ML-r²SCAN+rVV10 with HSE06 band edges predicts that Pm-3m ScAl3(100) on Pca21 PtGeSe(010) (remark: this method failed a lab check) has an electron Schottky barrier of 0.21 eV.

ML-HSE06 on a learned potential's paths gives migration of the magnesium vacancy in magnesium orthotellurate (space group P2₁/c, no. 14) (ion charge: 3, path: the easiest) an E_m of 1.40 eV.

ML-PBEsol gives Ca₂BaAs₂ (space group R3̄m, no. 166) a predicted band gap E_g of 1.34 eV.

ML-r2SCAN predicts that CSi₂S₆ (space group C2/c, no. 15) (remark: without LO-TO splitting) has an ω_max(Γ) of 834 cm-1.

ML-HSEsol predicts that SnTl₂O₃ (space group Cmc2₁, no. 36) has an E_form of -1.08 eV per atom.

ML-r2SCAN predicts that AuZr₅Ti₆ (space group Immm, no. 71) has an E_form of -0.05 eV per atom.

ML-r2SCAN gives Pt and Y on each other's sites in YSc2MgPt2 (space group P-3m1) (charge: 0) a site-exchange energy for two neighboring atoms of 3.03 eV.

ML-HSE06 predicts that calcium pyrotantalate (space group C2/m, no. 12) has an E_form of -3.14 eV per atom.

ML-r2SCAN gives LaFeCuSn2 (space group Pma2) a compression modulus of 80 GPa.

ML-r²SCAN+rVV10 gives a-Al₄₀Hf₁.₇O₄₈.₄N₉.₉ (remark: a learned potential made the glass) a formation energy of -2.89 eV per atom.

ML-r²SCAN+rVV10 gives Bi3MnO (space group I4/mmm) a free-carrier plasma frequency of 4.32 eV.

ML-r2SCAN predicts that Nb3Si (space group I-4) has a free-carrier plasma frequency of 1.60 eV.

ML-HSE06 + spin-orbit coupling predicts that the junction between Hg₀.₆₈₇₅Zn₀.₃₁₂₅Se and In₀.₃₁₂₅Ga₀.₆₈₇₅As (substrate: GaSb(001)) (remark: this method failed a lab check) has a band offset CBM(In₀.₃₁₂₅Ga₀.₆₈₇₅As) − CBM(Hg₀.₆₈₇₅Zn₀.₃₁₂₅Se) of 0.36 eV.

ML-r2SCAN predicts that the interface between largely disordered PbTa and ZrO₂ (remark: a learned potential made the glass) has an unrelaxed work of adhesion of 1.12 J/m^2.

ML-r2SCAN predicts that Ni₄TiSc₂Ge₄ (space group Immm, no. 71) has an E_form of -0.70 eV per atom.

ML-r2SCAN gives a-S-Ga-Te (23 at.% Ga and 19 at.% Te, balance S) (remark: a learned potential made the glass) a zero-frequency dielectric constant of 14.7.

ML-r²SCAN+rVV10 gives MnInTlTe3 (space group Cm) an electron effective mass of 0.59 m0.

ML-r²SCAN+rVV10 predicts that amorphous Na29Se71 (remark: a learned potential made the glass) has a formation energy of -0.30 eV per atom.

ML-r2SCAN gives Ag₂CoFe₆ (space group P6̄2m, no. 189) a free-carrier plasma frequency of 5.56 eV.

ML-r²SCAN+rVV10 with HSE06 band edges gives P-4m2 AlInAs2(100) [zincblende (110)] on I-42d ZnSnAs2(110), fit 2 a band offset VBM(AlInAs₂) − VBM(ZnSnAs₂) of -0.27 eV.

ML-r²SCAN+rVV10 gives Cu (111) on Ta-terminated Ta₂AlC (0001) (211 MAX structure) (remark: this method failed a lab check) a separation work of 4.43 J/m^2.

ML-r²SCAN with hybrid band edges gives a Ti₀.₉Sc₀.₁S₁.₆₇N₀.₁₉ gate dielectric on GaN (remark: a learned potential made the glass; this method failed a lab check) a band offset CBM(Ti₀.₉Sc₀.₁S₁.₆₇N₀.₁₉) − CBM(GaN) of 0.51 eV.

ML-r2SCAN gives a Ti₂AlC/AlGaAs₂ (001) Schottky contact an areal energy density of the interface of 0.20 J/m^2.

ML-r2SCAN gives the interface between Rh₃Mo and SiO₂ (remark: a learned potential made the glass) an unrelaxed work of adhesion of 0.75 J/m^2.